Compound; Space group; Functional; Bulk elastic modulus [GPa]
CHfNNb; Immm; ML-PBEsol; 298
MnTe2 (manganese ditelluride); P6_3/mmc; ML-r2SCAN; 23